Machine-learning estimates, not calculations

I4/mmm TiAl3(001) on Pm-3m LaZn(110) was studied in ML-predicted r2SCAN+rVV10, where its work per unit area to separate the interface into two free surfaces equals 2.53 J/m^2. Within ML-predicted r2SCAN+rVV10, P6/mmm CoSn(0001) on I4/mcm Ta2Si(112) is found to have a work per unit area to separate the interface into two free surfaces of 4.59 J/m^2. Pm-3m TiRu(100)/P3<sub>2</sub>21 CaIr<sub>2</sub>P<sub>2</sub>(10-10) was studied in ML-predicted r2SCAN+rVV10 (remark: this method failed a lab check: work of separation), where its work per unit area to separate the interface into two free surfaces equals 3.19 J/m^2. Within ML-predicted r2SCAN+rVV10, Pm-3m NdZn(111) on P63/mmc MgMoN2(0001) (remark: this method failed a lab check: work of separation) is found to have a work per unit area to separate the interface into two free surfaces of 2.55 J/m^2. Within ML-predicted r2SCAN+rVV10, Pm-3m YPd<sub>3</sub>(111)/Fm-3m Ag(100) is found to have a work per unit area to separate the interface into two free surfaces of 2.49 J/m^2. Cr(110) on Ga2O3(11−20) (corundum structure) was studied in ML-predicted r2SCAN+rVV10 (remark: this method failed a lab check: a work of adhesion's change between two substrates), where its reversible work per unit area to separate the interface into two free surfaces equals 2.76 J/m^2. P2/c GdTaO<sub>4</sub>(010)/P-3m1 Sm<sub>2</sub>O<sub>2</sub>S(0001) was studied in ML-predicted r2SCAN+rVV10, where its work per unit area to separate the interface into two free surfaces equals 1.25 J/m^2. Within ML-predicted r2SCAN+rVV10, I4/mmm Ba2HfS4(001) on Fm-3m LuN(100) is found to have a work per unit area to separate the interface into two free surfaces of 0.6 J/m^2. Cmcm TiSi2(021) on Fm-3m Ac(110) was studied in ML-predicted r2SCAN+rVV10, where its work per unit area to separate the interface into two free surfaces equals 2.25 J/m^2. Within ML-predicted r2SCAN+rVV10, P6<sub>3</sub>/mmc Hf(0001)/P4<sub>2</sub>/mnm Bi<sub>2</sub>MgO<sub>6</sub>(101) (remark: this method failed a lab check: work of separation) is found to have a work per unit area to separate the interface into two free surfaces of 8.84 J/m^2. Within ML-predicted r2SCAN+rVV10, F-43m BeTe(110)/P4/mbm RbAlF<sub>4</sub>(100) is found to have a work per unit area to separate the interface into two free surfaces of 0.5 J/m^2. Within ML-predicted r2SCAN+rVV10, P63/mmc Ho(10-10) on P-3m1 CaMg2As2(0001) (remark: this method failed a lab check: work of separation) is found to have a work per unit area to separate the interface into two free surfaces of 1.5 J/m^2. Within ML-predicted r2SCAN+rVV10, Fm-3m VH<sub>2</sub>(111)/Pm-3n V<sub>3</sub>Sb(100) is found to have a work per unit area to separate the interface into two free surfaces of 2.98 J/m^2. Within ML-predicted r2SCAN+rVV10, the MgF<sub>2</sub>(101)/W(110) interface (remark: this method failed a lab check: a work of adhesion's change between two substrates) is found to have a reversible work per unit area to separate the interface into two free surfaces of 0.78 J/m^2. Within ML-predicted r2SCAN+rVV10, the CeO<sub>2</sub>(110)/La(001) interface (remark: this method failed a lab check: a work of adhesion's change between two substrates) is found to have a reversible work per unit area to separate the interface into two free surfaces of 2.33 J/m^2. I4/mmm Cs<sub>2</sub>HgO<sub>2</sub>(001)/F-43m CuI(110) was studied in ML-predicted r2SCAN+rVV10, where its work per unit area to separate the interface into two free surfaces equals 0.22 J/m^2. P6<sub>3</sub>/mcm Ta<sub>5</sub>N<sub>6</sub>(0001)/P-3m1 MgO<sub>2</sub>H<sub>2</sub>(0001) was studied in ML-predicted r2SCAN+rVV10 (remark: this method failed a lab check: work of separation), where its work per unit area to separate the interface into two free surfaces equals 2.01 J/m^2. P-62m Pd<sub>2</sub>Si(11-21)/P6<sub>3</sub>/mmc AgCoO<sub>2</sub>(0001) was studied in ML-predicted r2SCAN+rVV10 (remark: this method failed a lab check: work of separation), where its work per unit area to separate the interface into two free surfaces equals 2.32 J/m^2. Within ML-predicted r2SCAN+rVV10, Fm-3m Pd(111)/P4/mmm TiAl(001) is found to have a work per unit area to separate the interface into two free surfaces of 5.52 J/m^2. P4/nmm NaMgAs(001)/Fm-3m SnF<sub>3</sub>(100) was studied in ML-predicted r2SCAN+rVV10, where its work per unit area to separate the interface into two free surfaces equals 0.92 J/m^2. Imm2 Cu<sub>2</sub>GeTe<sub>3</sub>(010)/Fdd2 Y<sub>3</sub>Ge<sub>5</sub>(010) was studied in ML-predicted r2SCAN+rVV10, where its work per unit area to separate the interface into two free surfaces equals 0.97 J/m^2. Pm-3n Mo<sub>3</sub>Ga(110)/P4<sub>2</sub>/nmc Nb<sub>4</sub>O<sub>5</sub>(100) was studied in ML-predicted r2SCAN+rVV10, where its work per unit area to separate the interface into two free surfaces equals 4.01 J/m^2. Within ML-predicted r2SCAN+rVV10, F-43m ScAuSn(110)/F-43m ZrCoBi(110) is found to have a work per unit area to separate the interface into two free surfaces of 3.4 J/m^2. Within ML-predicted r2SCAN+rVV10, I4<sub>1</sub>/amd Mo<sub>2</sub>N(001)/Pm-3m ScAl<sub>3</sub>(100) is found to have a work per unit area to separate the interface into two free surfaces of 3.77 J/m^2. Fm-3m CaS(100) on Fm-3m GeTe(110) was studied in ML-predicted r2SCAN+rVV10, where its work per unit area to separate the interface into two free surfaces equals 0.46 J/m^2. P6/mmm NbAu<sub>2</sub>(10-10)/P6<sub>3</sub>/mmc Ti(0001) was studied in ML-predicted r2SCAN+rVV10, where its work per unit area to separate the interface into two free surfaces equals 4.65 J/m^2. P-6m2 WC(10-10)/Cmc2<sub>1</sub> Al<sub>4</sub>CO<sub>4</sub>(010) was studied in ML-predicted r2SCAN+rVV10 (remark: this method failed a lab check: work of separation), where its work per unit area to separate the interface into two free surfaces equals 1.48 J/m^2. Within ML-predicted r2SCAN+rVV10, P6<sub>3</sub>/mmc MoTe<sub>2</sub>(0001)/6H SiC(0001)B is found to have a work per unit area to separate the interface into two free surfaces of 0.69 J/m^2. Within ML-predicted r2SCAN+rVV10, P4/mmm MnPd(110)/Pm-3n Nb<sub>3</sub>Sn(110) is found to have a work per unit area to separate the interface into two free surfaces of 3.61 J/m^2. Pca2<sub>1</sub> HfO<sub>2</sub>(100)/I-42d SiO<sub>2</sub>(110) was studied in ML-predicted r2SCAN+rVV10, where its work per unit area to separate the interface into two free surfaces equals 2.97 J/m^2. P-3m1 TiS<sub>2</sub>(0001)/Fm-3m PbS(100) was studied in ML-predicted r2SCAN+rVV10, where its work per unit area to separate the interface into two free surfaces equals 0.47 J/m^2. Within ML-predicted r2SCAN+rVV10, Im-3m Nb(110) on P-3m1 BaMg2Bi2(10-11) (remark: this method failed a lab check: work of separation) is found to have a work per unit area to separate the interface into two free surfaces of 1.38 J/m^2.